A machine-learned model estimated all of the following values to approximate the stated functional; they are not calculations or measurements. Some random noise has been added.

Within the ML-predicted DFT-r2SCAN approximation, the segregation energy per atom (most stable interface position minus a position inside the semiconductor) for substitutional In on the Si site at an interface site in the ScNiSi/Si(001) stack (remark: an idealized interface) takes the value -1.3 eV.
The ML-predicted DFT-r2SCAN value of the relaxed separation energy per unit area for TaB(101) coated with Au(001), with 0.89 ML of F at the boundary (remark: not checked against measurements) is 0.1 J m-2.
What does ML-predicted DFT-HSE06 give for the Eb for neutral defects (positive = bound) of a vacancy of Zn next to interstitial Pt in InGaZnO4 (P2/m, an ordered alloy)? 6.1 eV.
In ML-predicted DFT-HSE06, the binding energy of the complex (neutral defects, > 0 is attractive) associated with a Ni atom occupying a Si lattice site paired with a Fe interstitial (Ni_{Si}–Fe_{i}) in zircon-type ZrSiO4 is 5.8 eV.
The ML-predicted DFT-r2SCAN number for the segregation energy (negative when the best interface site is more stable than a site inside the semiconductor) of one C atom in an interstitial position at the junction of Ir and Ge(001) (remark: an idealized interface) is -2.3 eV.
For a gold–tungsten defect pair (Au(i)–W(Si)) in Si (elemental silicon), the ML-predicted DFT-HSE06 association energy for neutral defects (energy released on pairing) is 2.89 eV.
Modelling La_Mg–H_O in cubic MgO (Fm-3m) with ML-predicted DFT-HSE06, one finds that the binding energy of the complex (neutral pair from neutral constituents, positive = bound) is 3.1 eV.
ML-predicted DFT-HSE06 | the defect in diamond cubic Si (Fd-3m) made by adding interstitial Na to a vacant site bordered by four Be in substitutional positions | interstitial trapping energy (energy before capture minus energy after, neutral charge states throughout) | 3.53 eV
The ML-predicted DFT-r2SCAN value of the segregation energy (negative when the best interface site is more stable than a site inside the semiconductor) for an interstitial Pt atom at the interface between TaB2 and SiGe(110) (remark: an idealized interface) is -2.47 eV.
We report the ML-predicted DFT-r2SCAN bulk-to-interface transfer energy (dopant energy at the best interface site minus that in the semiconductor) for one Zr atom in an interstitial position at the interface of a-HfO1.22N0.52 on SiGe(001) (remark: an idealized interface; a learned potential made the glass) as -3.16 eV.
ML-predicted DFT-r2SCAN puts the bulk-to-interface segregation energy for Te on a host lattice site at the junction of a-Al2Si2O7 and Ge(001) (remark: an idealized interface; a learned potential made the glass) at about -2.6 eV.
For reference, the ML-predicted DFT-r2SCAN segregation energy (minimum dopant energy over interface sites minus its energy within the semiconductor) for the Sc interstitial at an interface site in the Be/Ge(111) stack (remark: an idealized interface) is -1.66 eV.
If you need the interface segregation energy for Sc at an interstitial site at the interface of Ni5Ga3 (relaxed from COD 1523251) on Si(111) (remark: an idealized interface), ML-predicted DFT-r2SCAN gives about -3.0 eV.
